{"formula": "NiTb3S6", "sg": "No. 11", "xc": "ML-r2SCAN meta-GGA", "shear modulus [GPa]": 32.7}
{"formula": "Ba5Ca2Nb3O15", "sg": "I4", "xc": "ML-r2SCAN meta-GGA", "energy of formation [eV per atom]": -3.13}
{"formula": "CuGaSe2(101) [I-42d]/In4Sn3O12(001) [P-1] junction", "xc": "ML-r2SCAN+rVV10 with HSE06 band edges", "valence offset (film less substrate) [eV]": 2.67}
{"formula": "Cu(001)/Mg2SiO4(100)", "xc": "ML-r2SCAN+rVV10 with HSE06 band edges", "electron barrier [eV]": 3.30}
{"formula": "MgZn2Ga4Pt5Au4", "sg": "No. 1", "xc": "ML-r2SCAN meta-GGA", "plasma frequency [eV]": 5.23}
{"formula": "KGaAl4O2N4", "sg": "I-4m2", "xc": "ML-r2SCAN+rVV10", "hole mass [m_e]": 1.66}
{"formula": "PbZrO3/LaAl0.75Sc0.25O3, pseudomorphic on NdScO3(001)", "xc": "an ML model of a dielectric-dependent hybrid with spin–orbit coupling", "remark": "this method failed a lab check", "electron barrier from the first layer into the second [eV]": 1.69}
{"formula": "SrCaAgF5", "sg": "No. 123", "case": "(103) surface, from the bulk band edges", "xc": "ML-HSE06 hybrid DFT", "ionization potential [eV]": 6.75}
{"formula": "barium disilicate", "sg": "No. 62", "xc": "ML-r2SCAN+rVV10", "static permittivity": 7.4}
{"formula": "UCr6P4", "sg": "No. 59", "xc": "ML-r2SCAN meta-GGA", "resistivity at 300 K [μΩ cm]": 129}
{"formula": "K2NaLa2V3O12", "sg": "C2/c", "xc": "ML-r2SCAN meta-GGA", "shear modulus [GPa]": 26.3}
{"formula": "Ti6SiC", "sg": "No. 148", "case": "(01-12) surface", "xc": "an ML model of the study of adsorption in HSE06 (starting from r2SCAN's structures)", "adsorption energy of H by HSE06 [eV]": -1.22}
{"formula": "Ba5In2Sb6", "sg": "No. 55", "xc": "ML-r2SCAN meta-GGA", "shear modulus [GPa]": 20.2}
{"formula": "BaSn2O5", "sg": "C2", "case": "at 300 K", "xc": "ML-r2SCAN meta-GGA", "isotopically pure lattice thermal conductivity [W/(m K)]": 3.14}
{"formula": "(HfO2)0.783(Al2O3)0.087(ZrO2)0.13 glass", "xc": "ML-r2SCAN+rVV10", "remark": "a learned potential made the glass", "Young's modulus [GPa]": 151}
{"formula": "NiPt6Zn", "sg": "No. 123", "xc": "ML-GGA-PBEsol", "bulk modulus [GPa]": 260}
{"formula": "calcium orthostannate", "sg": "No. 64", "xc": "ML-r2SCAN meta-GGA", "hole mass [m_e]": 3.00}
{"formula": "CsPbTaS4", "sg": "No. 11", "xc": "ML-r2SCAN+rVV10", "hole mass [m_e]": 1.72}
{"formula": "Pb3Sn", "sg": "No. 221", "case": "(111) surface", "xc": "ML-r2SCAN meta-GGA", "work function [eV]": 3.87}
{"formula": "Zr13Ta3Bi16", "sg": "No. 221", "case": "V_Bi^×, Bi-rich", "xc": "ML-r2SCAN meta-GGA", "defect formation energy [eV]": 1.63}
{"formula": "ML GaS/TiN(110)", "xc": "ML-r2SCAN+rVV10 with HSE06 band edges", "remark": "this method failed a lab check", "electron barrier [eV]": 0.87}
{"formula": "Ru2Pd3Sb5", "sg": "No. 62", "xc": "ML-r2SCAN, quasi-harmonic to first order", "mean linear thermal expansion at 300 K by r2SCAN [10⁻⁶/K]": 10.5}
{"formula": "Zr2RuSi", "sg": "No. 123", "xc": "ML-r2SCAN meta-GGA", "shear modulus [GPa]": 50}
{"formula": "Y2Ge2O7(001) [P4_32_12] on top of TiGe2(111) [Fddd]", "xc": "ML-r2SCAN+rVV10", "remark": "this method failed a lab check", "work of separation [J/m²]": 1.01}
{"formula": "CaCuSb", "sg": "No. 62", "xc": "ML-r2SCAN meta-GGA", "plasma frequency [eV]": 0.66}
{"formula": "Li3Pd2WF18", "sg": "No. 36", "xc": "ML-r2SCAN+U", "energy of formation [eV per atom]": -2.17}
{"formula": "Sr8Sc7GaGe8Se4", "sg": "No. 87", "xc": "ML-r2SCAN meta-GGA", "plasma frequency [eV]": 1.11}
{"formula": "RhBi/AlAs(001) Schottky junction", "xc": "ML-r2SCAN meta-GGA", "interface energy [J/m²]": 0.59}
{"formula": "LaGaO3(110) [Pnma]/InP(110) [F-43m] junction, fit 3", "xc": "ML-r2SCAN+rVV10 with HSE06 band edges", "valence offset (film less substrate) [eV]": -2.57}
{"formula": "LuOCl", "sg": "R-3m", "case": "at 300 K", "xc": "ML-r2SCAN meta-GGA", "isotopically pure lattice thermal conductivity [W/(m K)]": 11.9}
{"formula": "amorphous Fe71Al29 oxide", "xc": "ML-r2SCAN+rVV10", "remark": "a learned potential made the glass", "formation energy [eV/atom]": -2.42}
{"formula": "Y3Ti on an amorphous SiO2 substrate", "xc": "ML-r2SCAN meta-GGA", "remark": "a learned potential made the glass", "unrelaxed work of separation [J/m²]": 3.59}